Machine-learning estimates, not calculations

## diamond, interstitial Co paired with interstitial F
ML-predicted HSE06 results
binding energy (positive if they attract) (Fermi level at mid-gap): 1.61 eV

## α-Al2O3, Re at a site normally held by Al with the Sn_Al substitutional defect as its nearest neighbour
ML-HSE06 results
binding energy (positive if they attract) (Fermi level at the valence band's top): -2.18 eV

## 4H-SiC, N atom at an interstitial site beside Sn on the Si site
ML-estimated HSE06 results
reaction energy gain for Sn_Si(0) + N_i(+1) → Sn_Si–N_i(+1): -0.09 eV

## molybdenite (MoS2) (P63/mmc), Ba on Mo's site next to Ca on Mo's site
ML-predicted HSE06 results
fixed-charge binding energy (q = -1): 1.51 eV

## β-Ga2O3, Zr on the Ga sublattice and P on the O sublattice on neighbouring sites
estimated HSE06 results
equilibrium binding energy at mid-gap: -0.63 eV

## monoclinic ZrO2, Ge on Zr's site next to interstitial Cr
surrogate HSE06 results
binding energy of the complex formed via Ge_Zr(0) + Cr_i(+1) → Ge_Zr–Cr_i(+1): 0.76 eV

## wurtzite GaN (P63mc), first-neighbour pair formed by a single La atom replacing Ga and substitutional Sc on the Ga site
estimated HSE06 results
complex binding energy with E_F at the valence band's top: 0.08 eV

## wurtzite AlN, complex of B at an Al site and an extra, interstitial Mn atom
estimated HSE06 results
binding energy (positive if they attract) (B_Al(0) + Mn_i(0) → B_Al–Mn_i(0)): 1.04 eV

## fluorite CaF2, O_F-Cr_i pair
estimated HSE06 results
pair binding energy (O_F(0) + Cr_i(+1) → O_F–Cr_i(+1)): 1.91 eV

## α-quartz SiO2, one K atom in an interstitial position immediately neighbouring substitutional Sn on the Si site
estimated HSE06 results
binding energy, neutral complex from neutral partners: 2.67 eV

## HfZrO4 (Pc), N_O-C_i pair, an ordered alloy
surrogate HSE06 results
binding energy (positive if they attract) (N_O(-1) + C_i(0) → N_O–C_i(-1)): 0.87 eV

## monoclinic HfO2, Zr on Hf's site next to interstitial Be
estimated HSE06 results
defect-pair binding energy for Zr_Hf(0) + Be_i(-2) → Zr_Hf–Be_i(-2): 0.28 eV

## zinc-blende SiGe (F-43m), Br on Ge's site next to C on Si's site, an ordered alloy
estimated HSE06 results
binding energy for Br_Ge(-1) + C_Si(0) → Br_Ge–C_Si(-1): 0.78 eV

## bixbyite Y2O3, nearest-neighbor pair of interstitial oxygen and a Na_i interstitial
surrogate HSE06 results
binding energy of the pair in charge state -1: 0.78 eV

## anatase TiO2 (I41/amd), Mg at a site normally held by Ti paired with Ge at a site normally held by Ti at nearest-neighbour distance
ML-estimated HSE06 results
binding energy (positive if they attract) (Fermi level at mid-gap): 0.06 eV

## zinc-blende InP (F-43m), hafnium substituting for indium next to interstitial indium
estimated HSE06 results
association energy for Hf_In(+1) + In_i(+1) → Hf_In–In_i(+2): -0.06 eV

## rutile GeO2, Y_Ge-Cu_i pair
surrogate HSE06 results
stabilization energy of the pair in Y_Ge(0) + Cu_i(+2) → Y_Ge–Cu_i(+2): 0.91 eV

## zinc-blende GaAs (F-43m), La_Ga substitutional defect paired with one Ni atom in an interstitial position at nearest-neighbour distance
estimated HSE06 results
binding energy for La_Ga(0) + Ni_i(+1) → La_Ga–Ni_i(+1): 0.18 eV

## silicon, Te_Si-Cr_i complex
ML-predicted HSE06 results
binding energy of the neutral pair: 0.75 eV

## bulk hexagonal BN, P occupying one N site directly beside the F_i defect
surrogate HSE06 results
energy gain upon P_N(+2) + F_i(+1) → P_N–F_i(+3): 2.83 eV

## diamond-cubic Ge, 1NN complex of the Be-on-Ge substitution with the In_Ge substitutional defect
estimated HSE06 results
E_B (neutral): 0.03 eV

## c-In2O3, Sc_In-Sr_In complex
estimated HSE06 results
binding energy of the pair in charge state +1: 0.47 eV

## hafnon, HfSiO4, Y_Si substitution next to an extra, interstitial Be atom
surrogate HSE06 results
energy gain upon Y_Si(-1) + Be_i(-2) → Y_Si–Be_i(-3): -0.08 eV

## zinc-blende BAs, 1NN complex of La at a site normally held by B with the Ni interstitial
estimated HSE06 results
binding energy (attraction positive) for La_B(0) + Ni_i(0) + h⁺ → La_B–Ni_i(+1): 0.23 eV